| crystal | method | remark | density [g/cm³] |
|---|---|---|---|
| melt-quenched amorphous Ge14Se78Te8 | ML-r2SCAN+rVV10 | a learned potential made the glass | 4.34 |
| a-Al69P31 | ML-r2SCAN meta-GGA | a learned potential made the glass | 3.14 |
| melt-quenched amorphous 76.4HfO2–12.4Al2O3–11.2SiO2 (mol%) | ML-r2SCAN+rVV10 | a learned potential made the glass | 7.68 |
| melt-quenched amorphous Hf0.7Al0.19Ba0.11O0.897N0.598 | ML-r2SCAN+rVV10 | a learned potential made the glass | 8.22 |
| amorphous Fe68B18Nb14 | ML-r2SCAN meta-GGA | a learned potential made the glass | 7.61 |
| amorphous La87C13 oxynitride with 43% N | ML-r2SCAN+rVV10 | a learned potential made the glass | 6.02 |
| melt-quenched amorphous Ge27W25Se48 | ML-r2SCAN+rVV10 | a learned potential made the glass | 7.06 |
| melt-quenched amorphous 70.2Ta2O5–22.1Nb2O5–7.7PbO (mol%) | ML-r2SCAN+rVV10 | a learned potential made the glass | 6.71 |
| melt-quenched amorphous 76.9SiO2–18.3B2O3–4.7ZrO2 (mol%) | ML-r2SCAN+rVV10 | a learned potential made the glass | 2.20 |
| melt-quenched amorphous Hf0.59Sc0.41O0.634N0.774 | ML-r2SCAN+rVV10 | a learned potential made the glass | 7.73 |
| melt-quenched amorphous Si0.63B0.37O1.275N0.36 | ML-r2SCAN+rVV10 | a learned potential made the glass | 2.20 |
| amorphous In93Mg7 oxide | ML-r2SCAN+rVV10 | a learned potential made the glass | 6.71 |
| amorphous Sb98Hf2 oxide | ML-r2SCAN+rVV10 | a learned potential made the glass | 5.73 |
| amorphous Sb72Ga8Se20 | ML-r2SCAN+rVV10 | a learned potential made the glass | 5.86 |
| a-Ta61Mo19B11W9 | ML-r2SCAN meta-GGA | a learned potential made the glass | 14.84 |
| melt-quenched amorphous Ba9Se47Te44 | ML-r2SCAN+rVV10 | a learned potential made the glass | 5.22 |
| melt-quenched amorphous Sn0.41Ta0.36Y0.23O1.401N0.443 | ML-r2SCAN+rVV10 | a learned potential made the glass | 7.18 |
| amorphous W59B41 oxide | ML-r2SCAN+rVV10 | a learned potential made the glass | 4.48 |
| melt-quenched amorphous 60Al2O3–33.6SiO2–6.4BaO (mol%) | ML-r2SCAN+rVV10 | a learned potential made the glass | 3.09 |
| melt-quenched amorphous 40ZrO2–33BaO–27GeO2 (mol%) | ML-r2SCAN+rVV10 | a learned potential made the glass | 5.05 |
| amorphous As48Hf29Se23 | ML-r2SCAN+rVV10 | a learned potential made the glass | 7.76 |
| melt-quenched amorphous As20Se68Te12 | ML-r2SCAN+rVV10 | a learned potential made the glass | 4.55 |
| a-Fe80P10Pt10 | ML-r2SCAN meta-GGA | a learned potential made the glass | 8.72 |
| melt-quenched amorphous 49.6In2O3–15.7Al2O3–19.8HfO2–14.9SnO2 (mol%) | ML-r2SCAN+rVV10 | a learned potential made the glass | 6.64 |
| melt-quenched amorphous 73Al2O3–15Y2O3–12La2O3 (mol%) | ML-r2SCAN+rVV10 | a learned potential made the glass | 3.98 |
| amorphous Sn44Si34Al22 oxide | ML-r2SCAN+rVV10 | a learned potential made the glass | 4.38 |
| melt-quenched amorphous Al23Ga19Se58 | ML-r2SCAN+rVV10 | a learned potential made the glass | 4.22 |
| a-W66Hf34 | ML-r2SCAN meta-GGA | a learned potential made the glass | 16.21 |
| melt-quenched amorphous 31.6Ga2O3–60.5HfO2–7.9ZnO (mol%) | ML-r2SCAN+rVV10 | a learned potential made the glass | 7.38 |
| amorphous Nb60Ta22Fe18 oxide | ML-r2SCAN+rVV10 | a learned potential made the glass | 5.11 |
| melt-quenched amorphous 68.4SnO2–31.6In2O3 (mol%) | ML-r2SCAN+rVV10 | a learned potential made the glass | 6.74 |
| amorphous Si83Zr17 oxynitride with 18% N | ML-r2SCAN+rVV10 | a learned potential made the glass | 2.87 |